Surrogate-model predictions

estimated HSE gives an Al dopant on a Hf site neighboring a Cd dopant on a Hf site (Al_Hf–Cd_Hf) in baddeleyite-type HfO2 (remark: shallow levels aren't counted) a (+1/0) thermodynamic transition level above the valence band edge of 0.55 eV. ML-predicted HSE predicts that Si on Al's site next to interstitial C in wurtzite AlN in P63mc (remark: shallow levels aren't counted) has a (+5/+3) thermodynamic transition level above the valence band edge of 0.06 eV.